Estimates, from a fitted model

Table. ML-estimated compression modulus [GPa].
Na6ZnO4 [P42/nmc] | 57
RbCrV2O7 | 57
TlAs | 49.3
Rb2Te5 | 15.4
N2SeZr2 [P-3m1, #164] | 156
KInO2 [I41/amd, #141] | 97
Ba0.42Ni4Sb11.4Sn0.6 | 83
Sr3Sb1.99Te0.01 | 34.9
Sc0.047Fe0.893O | 161
Ta0.95Re0.05 | 210
MgAsSe3 | 31.9
La4H7 | 65
Ti2Ag3As3Se10 | 34.3
Cs2Li3CaScF10 | 40.6
Co(SbS2)2 | 32.1
Cr0.46Te0.54 | 47.3
ordered In0.75Al1.25O3 | 202
Pt0.75Cu0.25As2 | 172
Yb0.94Au0.06 | 21.4
Ta4MnSe2Br6F24 | 14.4
Eu5Mg2WO12 | 142
Ba2Cu2SbCl2O2 | 49.0
Tb2Al3H3O9 | 139
Ti6S5 | 110
DyRh3C | 200
BiAs2 | 48.1
BaFeP | 51
Cd4Hg3Te7 | 39.9
Te2PbO6 | 83
Nd2TmSb3 | 62
VInGeIr | 151
SrCa(SiO3)2 | 95